Estimates, from a fitted model

Columns: ML-estimated a lattice parameter [Å]; ML-estimated melting point [K]
Nd$_{2}$PtSe$_{4}$ (neodymium platinum selenide) (Fd$\bar{3}$m) = 9.51 1766
NdSe$_{2}$ (neodymium selenide) (P4/nmm) = 4.201 1823
P63/mmc GdNi0.2In1.8 = 7.19 1373
CsC (cesium carbide) (I4$_{1}$/acd) = 8.57 844
P4/ncc RbCu$_{7}$(TeO$_{4}$)(SO$_{4}$)$_{5}$Cl = 10.03 982
Fm$\bar{3}$m FeSeNiSc = 6.178 1447
Im$\bar{3}$ OsSb$_{2}$Se = 9.16 1455
I4/mmm La3Nb = 5.364 1198
PrZn$_{3}$As$_{3}$ (praseodymium zinc arsenide) (P6$_{3}$/mmc) = 4.253 1400
CoAu intermetallic (Fm$\bar{3}$m) = 3.431 1374
Fm$\bar{3}$m Sn$_{0.96}$Si$_{0.04}$Te = 6.45 1033
BaMnCoSb$_{2}$ (barium manganese cobalt antimonide) (I4/mmm) = 4.385 1339
Fm$\bar{3}$m K$_{2}$SbF$_{6}$ = 7.41 793
R32 SrBi2B2O7 = 7.65 1274
P63/m SnH6TiI3N3 = 8.01 626
La$_{3}$V$_{2}$O$_{6}$ (lanthanum vanadium oxide) (I4/mmm) = 3.954 2235
TiPdRh$_{2}$ intermetallic (P6$_{3}$/mmc) = 3.963 1968
V$_{2}$In intermetallic (P6$_{3}$/mmc) = 3.649 1598
I-43d Tb5AgTe8 = 10.68 1640
R$\bar{3}$ Ge$_{41}$Ir$_{8}$ = 8.04 1017
YbBiCu$_{4}$ intermetallic (F$\bar{4}$3m) = 6.218 1203
RhBr$_{3}$ (rhodium bromide) (R$\bar{3}$) = 6.56 744
P6$_{3}$/mmc La$_{2}$CI = 4.012 1651
InBiSe (indium bismuth selenide) (P2$_{1}$3) = 6.057 816
I4/mmm Li$_{2}$Eu$_{1.81}$Ce$_{0.05}$Ta$_{3}$O$_{10}$ = 4.060 1835
rhombohedral B2S6Sr2Zn (#166) = 9.93 1133
R32 K$_{7}$SrLa$_{2}$Sb$_{15}$O$_{30}$ = 11.83 1041
HfAl$_{0.8}$Zn$_{2.2}$ intermetallic (Pm$\bar{3}$m) = 4.025 1446
I4$_{1}$/amd SmLu(NO$_{4}$)$_{2}$ = 7.17 1232
I$\bar{4}$2d Cu$_{0.766}$I$_{0.0129}$Ag$_{0.2442}$In$_{1.008}$Te$_{1.969}$ = 6.304 1002
P63 Ba4Ge3S9Br2 = 10.10 1268
P63/mmc AsCl5 = 8.21 248